Estimated by a model fitted to DFT

Within ML-r2SCAN+rVV10, a film of orthorhombic AgCuS(100) on trigonal Se(10-10) is found to have a work of separation of 0.3 J/m².
Within ML-r2SCAN+rVV10, a film of tetragonal ZnSiAs2(100) on tetragonal Sr2ZnN2(001) is found to have a work of separation of 0.57 J/m².
a film of CsCl-type YbIn(110) on cubic antiperovskite Ca3PN(110) was studied in ML-r2SCAN+rVV10 (remark: this method failed a lab check: work of separation), where its work of separation equals 1.11 J/m².
a film of hexagonal Y5Ge3(10-10) on half-Heusler TaRuSb(110) was studied in ML-r2SCAN+rVV10 (remark: this method failed a lab check: work of separation), where its work of separation equals 2.78 J/m².
a film of hexagonal Mo2GaC(0001) on trigonal SnS2(0001) was studied in ML-r2SCAN+rVV10 (remark: this method failed a lab check: work of separation), where its work of separation equals 3.01 J/m².
a film of pyrite-type CuS2(110) on tetragonal MnF2(100) was studied in ML-r2SCAN+rVV10 (remark: this method failed a lab check: work of separation), where its work of separation equals 0.48 J/m².
Within ML-r2SCAN+rVV10, Pm-3n Nb3Ge(100) on Pm-3m FeNi3(110) is found to have a work of separation of 4.18 J/m².
a film of tetragonal NbTe4(100) on tetragonal SnO2(100) was studied in ML-r2SCAN+rVV10 (remark: this method failed a lab check: work of separation), where its work of separation equals 0.46 J/m².